Surrogate-model predictions

TiSb2(110) [I4/mcm] covered by YP(100) [Fm-3m] was studied in estimated r²SCAN+rVV10, where its work of separation equals 1.02 J/m².